Exercise 4. Use the fact that the ML-estimated Young's modulus of Ta0.94Zn2.06 is 228 GPa.
ML-estimated polycrystalline Young's modulus of Cr2(SeO3)3 at 300 K: 68 GPa